Estimated by a model fitted to DFT

With ML-predicted HSE06, we obtain for a complex of an interstitial F atom and an extra Na atom between lattice sites at nearest-neighbour separation in monoclinic HfO2 a Fermi-level-dependent binding energy at mid-gap of 0.67 eV. With ML-predicted HSE06, we obtain for palladium replacing a silicon atom paired with tin replacing a silicon atom in silicon a charge-neutral pair binding energy of 0.24 eV. Calculations on the Na_Ge-V_O pair in hexagonal GeO2 with ML-HSE06 yield a complex binding energy for total charge -1 of 3.63 eV.